## C12H10N4 (P21/c)
ML-DFT (r2SCAN) results
remark: without LO-TO splitting
highest optical phonon frequency at Γ: 3260 cm-1

## Ca$_5$Zr$_4$GeO$_{15}$ (Cm, No. 8), $\mathrm{Al_{Ge}}$ center, under the most favorable growth conditions for the defect
ML-r2SCAN with HSE06 band edges results
remark: further charges may be stable
defect formation enthalpy with the Fermi energy at midgap: -0.1 eV

## cubic Ca(111) deposited on trigonal BaZnO$_2$(0001), fit 2
ML-r2SCAN+rVV10 with HSE06 band edges results
remark: this method failed a lab check
E$_c$ − E$_F$ at the interface: 0.3 eV

## a-Te-Si (15 at.% Si, balance Te)
ML-r2SCAN with HSE06's shift results
remark: a learned potential made the glass; this method failed a lab check
predicted Tauc gap: 0.7 eV

## Sc$_2$Ge (Pmma, No. 51)
ML-DFT (r2SCAN) results
predicted electronic band gap: 0.0 eV

## LiPd2Ru15 (P3m1)
ML-DFT (r2SCAN) results
shear modulus: 133 GPa

## a-Se-Ge-Si (22 at.% Ge and 3 at.% Si, balance Se)
ML-r2SCAN+rVV10 results
remark: a learned potential made the glass
density: 4.0 g/cm³

## Dy/c-BN(001) contact
ML-DFT (r2SCAN) results
interfacial energy: 0.9 J/m2

## Fe-P-Ti metallic glass (20 at.% P and 16 at.% Ti, balance Fe)
ML-DFT (r2SCAN) results
remark: a learned potential made the glass
energy of formation ΔE$_f$: -0.3 eV atom⁻¹

## Sc$_{24}$RhAs$_7$Se$_{48}$ (P1, No. 1)
ML-r2SCAN+rVV10 results
E$_{form}$: -1.5 eV atom⁻¹

## arsenene monolayer/W(110)
ML-r2SCAN+rVV10 results
energy per unit area to separate the interface into unrelaxed slabs: 2.2 J/m2

## MgO (P6$_3$mc, No. 186), $\mathrm{N_{O}}$ center
ML-hybrid DFT (HSE06) results
remark: further charges may be stable
(0/−) defect level above the top of the valence band: 2.8 eV

## AgZn on InGaP2(110)
ML-r2SCAN with HSE06 band edges results
remark: this method failed a lab check
E$_c$ − E$_F$ at the interface: 1.0 eV

## Ca-Zr-Ni metallic glass (20 at.% Zr and 9 at.% Ni, balance Ca)
ML-DFT (r2SCAN) results
remark: a learned potential made the glass
density: 2.3 g/cm³

## Sc$_9$Bi$_5$O$_5$ (Pa-3, No. 205)
ML-r2SCAN+rVV10 results
predicted electronic band gap: 0.0 eV

## Cu$_3$Al (Fm-3m, No. 225), (111) facet
ML-DFT (r2SCAN) results
γ$_{surf}$: 1.7 J/m2

## Cd$_6$InAg$_3$Cl$_{16}$ (P2$_1$/c, No. 14)
ML-r2SCAN+rVV10 results
effective mass of holes: 2.7 m0

## MgIr3Te2 (P6/mmm), (10-10) surface
ML-DFT (r2SCAN) results
γ$_{surf}$: 0.6 J/m2

## CaRh$_2$O$_4$ (Pnma, No. 62)
ML-r2SCAN+rVV10 results
predicted electronic band gap: 1.3 eV

## amorphous hafnium scandium tantalum oxide (Sc/(Hf+Sc+Ta) = 0.17, Ta/(Hf+Sc+Ta) = 0.09)
ML-r2SCAN+rVV10 results
remark: a learned potential made the glass
density: 8.6 g/cm³

## Fm-3m Ni(100) on P63/mmc BN(0001), fit 2
ML-r2SCAN+rVV10 results
remark: this method failed a lab check
separation work: 0.6 J/m2

## Bi2Au2O7 (Cmcm)
ML-DD-RSH-CAM with spin-orbit coupling results
predicted electronic band gap: 1.0 eV

## MnCd3O5 (Cmcm)
ML-hybrid DFT (HSE06) results
high-frequency dielectric constant ε$_∞$: 5.5

## two-layer NbOS$_2$
ML-r2SCAN+rVV10 results
remark: this method failed a lab check
interfacial work of separation: 0.31 J/m2

## Zn$_2$MnSnO$_6$ (P2/c, No. 13)
ML-r2SCAN+U results
electron band mass: 2.1 m0

## Pt$_2$Ge/CdS(0001) contact
ML-r2SCAN with HSE06 band edges results
remark: this method failed a lab check
E$_c$ − E$_F$ at the interface: 0.5 eV

## Pnma TcP3(100) on R3m InSe(0001)
ML-r2SCAN+rVV10 with HSE06 band edges results
valence band step from InSe to TcP$_3$: 0.2 eV

## BaVO$_2$(AsO$_4$) (P2$_1$/c, No. 14)
ML-hybrid DFT (HSE06) results
predicted electronic band gap: 4.3 eV

## Rb$_2$Na$_2$PuO$_4$ (C2/m, No. 12)
ML-DFT (r2SCAN) results
effective mass of holes: 20 m0

## Sr$_3$ZrSe$_5$ (P-1, No. 2)
ML-DFT (r2SCAN) results
clamped-ion permittivity ε$_∞$ computed with the r2SCAN functional: 6.3

## ZnNi2Sn (Pmmm)
ML-DFT (r2SCAN) results
E$_{form}$: -0.1 eV atom⁻¹

## BaCa$_2$Si$_3$ (P2, No. 3), $\mathrm{N_{i}}$ center
an ML model of the study of a defect (r2SCAN, against HSE06's band edges) results
remark: further charges may be stable
defect formation energy E$_f$ (E$_F$ at midgap, most favorable chemical potentials): 1.2 eV